Estimates for ideal, clean interfaces

hexagonal MgB2(10-10) on a t-ZrO2(100) substrate was studied in ML-r2SCAN+rVV10 (remark: this method failed a lab check: work of separation), where its work of separation (WoS) equals 2.4 J m-2. Within ML-r2SCAN+rVV10, hexagonal Zr5Al3C(10-11) on a hexagonal SrAs(10-10) substrate (remark: this method failed a lab check: work of separation) is found to have a work of separation (WoS) of 2.1 J m-2. face-centered cubic Pd(111) on a fluorite-type PtIn2(111) substrate was studied in ML-r2SCAN+rVV10, where its work of separation (WoS) equals 2.7 J m-2. TaN(10-11) [P-62m] on a tetragonal ScVO4(100) substrate was studied in ML-r2SCAN+rVV10 (remark: this method failed a lab check: work of separation), where its work of separation (WoS) equals 1.7 J m-2.